Machine-learning estimates, not calculations

Calculations on Fm-3m Ag(100) deposited on Pm-3m PbTiO3(100) with estimated r2SCAN+rVV10 (remark: this method failed a lab check: work of separation) yield an ideal work of separation of 1.06 J/m^2. With estimated r2SCAN+rVV10, we obtain for Pnma PdSi(011) deposited on Fm-3m Au(100) an ideal work of separation of 2.47 J/m^2. Calculations on Fd-3m Bi2Ru2O7(111) deposited on Im-3m Fe(111) with estimated r2SCAN+rVV10 yield an ideal work of separation of 2.75 J/m^2. Calculations on Cmcm VB(111) deposited on Fm-3m Al(111) with estimated r2SCAN+rVV10 yield an ideal work of separation of 3.21 J/m^2. With estimated r2SCAN+rVV10, we obtain for P21/m TaS3(10-2) deposited on Fm-3m PrH2(111) an ideal work of separation of 1.29 J/m^2. Calculations on Fm-3m LaSb(100) deposited on Im-3m Li(110) with estimated r2SCAN+rVV10 yield an ideal work of separation of 1.06 J/m^2. Calculations on I4/mmm Gd2BiO2(101) deposited on Cmcm TiSi2(021) with estimated r2SCAN+rVV10 yield an ideal work of separation of 1.5 J/m^2. Calculations on TiN(001) on Li2O(110) (antifluorite structure) with estimated r2SCAN+rVV10 (remark: this method failed a lab check: a work of adhesion's change between two substrates) yield an ideal work of separation of 0.89 J/m^2. Calculations on Pna21 BeSiN2(100) deposited on Pbcm PbO(100) with estimated r2SCAN+rVV10 yield an ideal work of separation of 0.87 J/m^2. Calculations on C2/c Ta6S(10-1) deposited on P63/mmc Tm(0001) with estimated r2SCAN+rVV10 yield an ideal work of separation of 3.05 J/m^2. With estimated r2SCAN+rVV10, we obtain for Pm-3m TmAu(100) deposited on I-4 ZnGa2S4(100) (remark: this method failed a lab check: work of separation) an ideal work of separation of 2.09 J/m^2. Calculations on Pt(111) in contact with aluminium diboride-type MgB2(10−11) with estimated r2SCAN+rVV10 (remark: this method has passed no lab check, and failed one on pairs that react) yield an ideal work of separation of 3.9 J/m^2. Calculations on P-3m1 TiSe2(0001) deposited on R-3m RbYS2(0001) with estimated r2SCAN+rVV10 (remark: this method failed a lab check: work of separation) yield an ideal work of separation of 0.28 J/m^2. With estimated r2SCAN+rVV10, we obtain for Pbcn W2C(101) deposited on Ibam V6Si5(011) an ideal work of separation of 4.67 J/m^2. Calculations on P63/mmc Ho(0001) on Fddd TiSi2(111) with estimated r2SCAN+rVV10 yield an ideal work of separation of 3.07 J/m^2. With estimated r2SCAN+rVV10, we obtain for Ni(111) on O-ended PtCoO2(0001) (delafossite structure) (remark: this method has passed no lab check, and failed one on pairs that react) an ideal work of separation of 3.73 J/m^2.